Estimated by a model fitted to DFT

ML-DFT-HSE06 predicts that K on Si's site next to P on Hf's site in HfSiO4 (I41/amd) has a binding energy (positive if they attract) (K_Si(+2) + P_Hf(+1) → K_Si–P_Hf(+3)) of 1.28 eV. surrogate DFT-HSE06 predicts that the Ag$_\text{Hf}$-N$_\text{O}$ complex in monoclinic HfO$_2$ (P2$_1$/c) has a binding energy (positive if they attract) (Fermi level at the conduction band's bottom) of -0.73 eV. surrogate DFT-HSE06 gives the Ga$_\text{O}$-Sn$_\text{Ga}$ complex in beta-Ga$_2$O$_3$ (C2/m) a binding energy (positive if they attract) (between neutral defects) of 1.83 eV. ML-estimated DFT-HSE06 predicts that the Au$_\text{Ge}$-H$_\text{i}$ complex in diamond-cubic Ge (Fd-3m) (remark: shallow levels aren't counted) has a transition level above valence band (0/-1) of 0.36 eV. ML-predicted DFT-HSE06 predicts that In on Be's site next to Li on Be's site in wurtzite BeO (P63mc) (remark: shallow levels aren't counted) has a transition level above valence band (+1/0) of 0.43 eV. ML-predicted DFT-HSE06 predicts that the Hf$_\text{Al}$-Se$_\text{O}$ complex in alpha-Al$_2$O$_3$ has a binding energy (positive if they attract) (between neutral defects) of 0.43 eV. estimated DFT-HSE06 gives the Si$_\text{Y}$-Co$_\text{i}$ complex in cubic Y$_2$O$_3$ a binding energy (positive if they attract) (Si_Y(+1) + Co_i(+1) → Si_Y–Co_i(+2)) of 0.61 eV. surrogate DFT-r2SCAN gives Lu$_\text{i}$ migration in bixbyite Sc$_2$O$_3$ (1+ charge state) a migration barrier of 1.98 eV. surrogate DFT-r2SCAN predicts that Mn$_\text{i}$ migration in rock salt MgO (1+ charge state) has a migration barrier of 0.38 eV. surrogate DFT-HSE06 predicts that Fe on Al's site next to Y on Al's site in wurtzite AlN (P63mc) (remark: shallow levels aren't counted) has a transition level above valence band (0/-1) of 3.32 eV. ML-estimated DFT-HSE06 gives substitutional Se next to vanadium in an interstitial position in diamond cubic Si (Fd-3m) (remark: shallow levels aren't counted) a transition level above valence band (+2/+1) of 0.12 eV. ML-predicted DFT-HSE06 predicts that C on O's site next to Y on Ti's site in rutile TiO2 (P42/mnm) has a binding energy (positive if they attract) (C_O(+6) + Y_Ti(-1) → C_O–Y_Ti(+5)) of 0.53 eV. estimated DFT-HSE06 predicts that As on Si's site next to interstitial Cu in α-quartz SiO2 (P3221) (remark: shallow levels aren't counted) has a transition level above valence band (0/-2) of 6.82 eV. surrogate DFT-HSE06 predicts that the Cl$_\text{O}$-Mg$_\text{Ge}$ complex in alpha-quartz GeO$_2$ has a binding energy (positive if they attract) (Fermi level at the host's own trapped hole's level) of 0.53 eV. surrogate DFT-HSE06 predicts that substitutional iron on the cerium site complexed with a fluorine interstitial defect in ceria (cerium(IV) oxide) has a binding energy (positive if they attract) (between neutral defects) of 0.87 eV. ML-DFT-HSE06 gives the Ag$_\text{B}$-C$_\text{N}$ complex in zinc blende BN a binding energy (positive if they attract) (Ag_B(+1) + C_N(0) → Ag_B–C_N(+1)) of 2.23 eV.